A fitted model's guesses for real and hypothetical materials (not first-principles results):

We ran ML-HSE06 with spin–orbit coupling on the Ga0.5In0.5Sb/ZnTe0.75Se0.25 interface (substrate: InAs(110)) (remark: this method failed a lab check) and found that its conduction band offset ΔE_c (positive if lower in In0.5Ga0.5Sb) is 0.3 eV. When Al0.75Ga0.25P/AlAs0.375P0.625 on GaAs0.8125P0.1875(001) is calculated with ML-HSE06 with spin–orbit coupling (remark: this method failed a lab check), the conduction band offset ΔE_c (positive if lower in Al0.75Ga0.25P) is 0.0 eV. We ran ML-HSE06 with spin–orbit coupling on the In0.375Al0.375Ga0.25As/Al0.3125In0.6875As interface (substrate: InP(001)) (remark: this method failed a lab check) and found that its conduction band offset ΔE_c (positive if lower in In0.375Al0.375Ga0.25As) is -0.1 eV. When the InP0.375As0.625/In0.25Al0.1875Ga0.5625As0.5Sb0.5 interface (substrate: GaSb(110)) is calculated with ML-HSE06 with spin–orbit coupling (remark: this method failed a lab check), the conduction band offset ΔE_c (positive if lower in InAs0.625P0.375) is 0.4 eV. We ran ML-HSE06 with spin–orbit coupling on the Al0.375In0.625As/Al0.6875In0.3125As interface (substrate: GaAs0.3125Sb0.6875(110)) (remark: this method failed a lab check) and found that its conduction band offset ΔE_c (positive if lower in In0.625Al0.375As) is 0.3 eV. We ran ML-HSE06 with spin–orbit coupling on the Si0.40625Ge0.5Sn0.09375/Ge0.90625Si0.09375 interface (substrate: Si0.03125Ge0.96875(001)) (remark: this method failed a lab check) and found that its conduction band offset ΔE_c (positive if lower in Si0.40625Ge0.5Sn0.09375) is 0.1 eV. When the Ga0.4375In0.5625As/Mg0.8125Cd0.1875Se interface (substrate: InP(001)) is calculated with ML-HSE06 with spin–orbit coupling (remark: this method failed a lab check), the conduction band offset ΔE_c (positive if lower in In0.5625Ga0.4375As) is 0.8 eV. When the InP0.625As0.375/Ga0.875In0.125As interface (substrate: InP(110)) is calculated with ML-HSE06 with spin–orbit coupling (remark: this method failed a lab check), the conduction band offset ΔE_c (positive if lower in InAs0.375P0.625) is -0.2 eV. We ran ML-HSE06 with spin–orbit coupling on the Hg0.3125Cd0.6875S0.125Te0.875/Mg0.75Hg0.25Te interface (substrate: InSb(110)) (remark: this method failed a lab check) and found that its conduction band offset ΔE_c (positive if lower in Hg0.3125Cd0.6875S0.125Te0.875) is 0.8 eV. When the Ge0.53125Si0.46875/Ge0.59375Si0.40625 interface (substrate: Si0.75Ge0.25(001)) is calculated with ML-HSE06 with spin–orbit coupling (remark: this method failed a lab check), the conduction band offset ΔE_c (positive if lower in Si0.46875Ge0.53125) is 0.0 eV. We ran ML-HSE06 with spin–orbit coupling on the InP0.5As0.5/Al0.9375In0.0625Sb interface (substrate: GaSb(001)) (remark: this method failed a lab check) and found that its conduction band offset ΔE_c (positive if lower in InAs0.5P0.5) is 1.2 eV. When the Ga0.4375In0.5625As/GaSb0.1875As0.8125 interface (substrate: InP(001)) is calculated with ML-HSE06 with spin–orbit coupling (remark: this method failed a lab check), the conduction band offset ΔE_c (positive if lower in In0.5625Ga0.4375As) is 0.2 eV. When the GaSb0.875As0.125/AlSb0.8125As0.1875 interface (substrate: InP(001)) is calculated with ML-HSE06 with spin–orbit coupling (remark: this method failed a lab check), the conduction band offset ΔE_c (positive if lower in GaAs0.125Sb0.875) is 0.0 eV. When the Ge/Si0.625Ge0.25Sn0.125 interface (substrate: Si0.75Ge0.25(001)) is calculated with ML-HSE06 with spin–orbit coupling (remark: this method failed a lab check), the conduction band offset ΔE_c (positive if lower in Ge) is -0.3 eV. When the Cd0.5Mg0.5S0.625Te0.375/In0.25Al0.1875Ga0.5625As0.25Sb0.75 interface (substrate: GaSb(001)) is calculated with ML-HSE06 with spin–orbit coupling (remark: this method failed a lab check), the conduction band offset ΔE_c (positive if lower in Cd0.5Mg0.5S0.625Te0.375) is -0.1 eV. When the Ga0.75Al0.25P/GaP0.625As0.375 interface (substrate: AlAs0.0625P0.9375(001)) is calculated with ML-HSE06 with spin–orbit coupling (remark: this method failed a lab check), the conduction band offset ΔE_c (positive if lower in Al0.25Ga0.75P) is 0.2 eV.